Compound  Symmetry  Theory  Second-order elastic constant C13 [GPa]
Au2Zn2Sb  I4/mmm  ML-DFT (r2SCAN)  82
Y4SiZn2Se  P2/m  ML-r²SCAN+rVV10  49
MnAsTeSe2S  P3m1  ML-r²SCAN+rVV10  18
Ni5RhZn6  Cmmm  ML-DFT (r2SCAN)  158
Y3Mg3AuZn2  P-62m  ML-DFT (r2SCAN)  58
RbKAu2Te2  P-3m1  ML-DFT (r2SCAN)  11
Hf2ScCo3  P4/mmm  ML-DFT (r2SCAN)  78
Fe2SiSn7Mo2  C2  ML-DFT (r2SCAN)  46
Ca3AlSi6Ge3Ir3  P31m  ML-DFT (r2SCAN)  79
Al3FeNi  P63/mcm  ML-DFT (r2SCAN)  55
YbScGe  Pnma  ML-DFT (r2SCAN)  35
Tm(NO3)3  P21/c  ML-r²SCAN+rVV10  18
TiWRh4Zn2  P4/mmm  ML-DFT (r2SCAN)  202
BaSb  P-6m2  ML-r²SCAN+rVV10  17
Ca5As2O2  Ima2  ML-r²SCAN+rVV10  34
V4SiAs3  P63/mmc  ML-DFT (r2SCAN)  80
BaSrCa12Pt2  P2  ML-DFT (r2SCAN)  13
SrLaPd2Ge4  Amm2  ML-DFT (r2SCAN)  66
Sr6AlZn11Ga4Ge4  Imm2  ML-DFT (r2SCAN)  33
La2AgAl3  Imm2  ML-DFT (r2SCAN)  45
C6H8I10O10  P-1  ML-r²SCAN+rVV10  9
Au2Ni3Rh  P63/mmc  ML-DFT (r2SCAN)  132
Ag2MnCaTe4  I-42m  ML-r²SCAN+rVV10  38
Ca2AlPaO6  P21/c  ML-DFT (r2SCAN)  110